Machine-learning estimates, not calculations

[surrogate r²SCAN+rVV10] Pm-3m ScAl3(111) on R-3m PdCoO2(0001): ideal work of separation = 5.73 J m-2
[surrogate r²SCAN+rVV10] Mg₃NF₃(100) [Pm3̄m]/InN(112̄0) [P6₃mc] stack: ideal work of separation = 1.51 J m-2
[surrogate r²SCAN+rVV10] Fm-3m GdSb(100) on P4/nmm InBi(001): ideal work of separation = 0.62 J m-2
[surrogate r²SCAN+rVV10] Pm-3n V3Sb(111) on Pnma CaH2(001) (remark: this method failed a lab check: work of separation): ideal work of separation = 2.02 J m-2
[surrogate r²SCAN+rVV10] P4/mmm FePd(001) on Pm-3m FeNi3(111): ideal work of separation = 4.88 J m-2
[surrogate r²SCAN+rVV10] Pt₃Ge₂(001) [Pnma]/Li₂Se(111) [Fm3̄m] stack (remark: this method failed a lab check: work of separation): ideal work of separation = 0.56 J m-2
[surrogate r²SCAN+rVV10] P63mc ZnS(10-10) [4H polytype] on Cmc21 SrBi2Ta2O9(110): ideal work of separation = 0.85 J m-2
[surrogate r²SCAN+rVV10] R-3m RbTmO2(0001) on P63/mmc K3Bi(0001): ideal work of separation = 0.63 J m-2
[surrogate r²SCAN+rVV10] Ru₂Si(001) [Pnma]/WB₂(0001) [P6₃/mmc] stack: ideal work of separation = 5.22 J m-2
[surrogate r²SCAN+rVV10] LaZn₅(0001) [P6/mmm]/Cu₃Sn(100) [Pmmn] stack: ideal work of separation = 2.6 J m-2
[surrogate r²SCAN+rVV10] NbAs(001) [I4₁md]/NiGe(001) [Pnma] stack: ideal work of separation = 3.63 J m-2
[surrogate r²SCAN+rVV10] Im-3m K(110) on Pnma BaH2(100) (remark: this method failed a lab check: work of separation): ideal work of separation = 0.28 J m-2
[surrogate r²SCAN+rVV10] TiSi(001) [Pnma]/Nb(110) [Im3̄m] stack: ideal work of separation = 3.62 J m-2
[surrogate r²SCAN+rVV10] Ta₂Si(101) [I4/mcm]/NdCd(100) [Pm3̄m] stack: ideal work of separation = 2.91 J m-2
[surrogate r²SCAN+rVV10] Ir(001) on W-ended WC(0001) (tungsten carbide structure) (remark: this method has passed no lab check, and failed one on pairs that react): ideal work of separation = 6.42 J m-2
[surrogate r²SCAN+rVV10] Be(0001) [P6₃/mmc]/KCl(110) [Fm3̄m] stack (remark: this method failed a lab check: work of separation): ideal work of separation = 0.33 J m-2
[surrogate r²SCAN+rVV10] Co₂B(101) [I4/mcm]/Rh(100) [Fm3̄m] stack: ideal work of separation = 4.8 J m-2
[surrogate r²SCAN+rVV10] Ce(001) on top of YF₃(010) (remark: this method failed a lab check: a work of adhesion's change between two substrates): ideal work of separation = 0.76 J m-2
[surrogate r²SCAN+rVV10] Ir(111) on top of TaSi₂(112̄1) (remark: this method has passed no lab check, and failed one on pairs that react): ideal work of separation = 5.03 J m-2
[surrogate r²SCAN+rVV10] P-3m1 HfTe2(0001) on I-42d AgInS2(110) (remark: this method failed a lab check: work of separation): ideal work of separation = 0.25 J m-2
[surrogate r²SCAN+rVV10] ZnS(101̄0) [P6₃mc] [4H polytype]/Ag₂ZnSiS₄(010) [Pc] stack: ideal work of separation = 0.58 J m-2
[surrogate r²SCAN+rVV10] Fm-3m LiCl(100) on Pmc21 ScAlN2(100) [wurtzite (11-20)]: ideal work of separation = 0.66 J m-2
[surrogate r²SCAN+rVV10] Pb(111) on top of Mo-terminated Mo₂B(001) (remark: this method has passed no lab check, and failed one on pairs that react): ideal work of separation = 2.53 J m-2
[surrogate r²SCAN+rVV10] Fm-3m Cu(110) on Fd-3m LaMg2(110): ideal work of separation = 2.68 J m-2